crystal & symmetry & method & birefringence magnitude \\
\hline
ordered BSe$_{0.5}$S$_{0.5}$ & P-3m1 & ML-r²SCAN and HSE06 & 0.606 \\